Machine-learning estimates, not calculations

At the ML-HSE06 level, C on the N sublattice as a nearest neighbour of substitutional Zn on the Al site in wurtzite AlN shows a pair binding energy (C_N(+1) + Zn_Al(+1) → C_N–Zn_Al(+2)) of 2.45 eV. At the ML-predicted HSE06 level, the nearest-neighbour pair of substitutional Zn on the Ge site and C at a site normally held by Ge in germanium shows an equilibrium binding energy at mid-gap of 0.4 eV. At the estimated HSE06 level, interstitial lithium beside a Cu_i interstitial in α-quartz SiO2 shows an equilibrium binding energy at the conduction band's bottom of -0.05 eV. According to ML-r2SCAN, F_int [+1] in GaAs (zinc-blende) has a migration barrier of 1.54 eV.